# Estimates from a network trained on simulations for possibly hypothetical materials (not first-principles results)

ruthenium disulfide (RuS2) (Pa-3) was studied in ML-r2SCAN, where its effective hole mass equals 2.03 m0. Within ML-r2SCAN, Ti2GeO6 (Ibam) is found to have an effective hole mass of 3.8 m0.